Output of a DFT surrogate for possibly hypothetical materials (not first-principles results):

## Ag$_{2}$CuGeMn$_{2}$O$_{24}$Te$_{6}$ (#2)
ML-r²SCAN shifted to the HSE06 gap results
n$_{∞}$: 2.11

## SrLaCoNbO6 (P1)
ML-r²SCAN+U shifted to the HSE06 gap results
n$_{∞}$: 2.15

## F$_{7}$KMg$_{2}$Rb$_{2}$ (#139)
ML-r²SCAN shifted to the HSE06 gap results
n$_{∞}$: 1.424

## Ge$_{2}$Mg$_{3}$O$_{10}$Sn$_{2}$Sr (#2)
ML-r²SCAN shifted to the HSE06 gap results
n$_{∞}$: 1.94